interface of In0.5625Ga0.4375As with In0.375Al0.5625Ga0.0625As0.125P0.875 grown on In0.4375Ga0.5625P(001) / ML-HSE06 + SOC (remark: this method failed a lab check) / valence band step from In0.375Al0.5625Ga0.0625As0.125P0.875 to In0.5625Ga0.4375As: 0.92 eV
interface of GaAs0.875P0.125 with In0.0625Al0.5Ga0.4375As grown on GaAs(001) / ML-HSE06 + SOC (remark: this method failed a lab check) / valence band step from In0.0625Al0.5Ga0.4375As to GaAs0.875P0.125: 0.22 eV
Si0.65625Ge0.34375/Si0.15625Ge0.84375 on Si0.5Ge0.5(001) / ML-HSE06 + SOC (remark: this method failed a lab check) / valence band step from Si0.15625Ge0.84375 to Si0.65625Ge0.34375: -0.46 eV
InAs0.4375P0.5625/Hg0.3125Zn0.0625Cd0.625S on InP(110) / ML-HSE06 + SOC (remark: this method failed a lab check) / valence band step from Hg0.3125Zn0.0625Cd0.625S to InAs0.4375P0.5625: 0.91 eV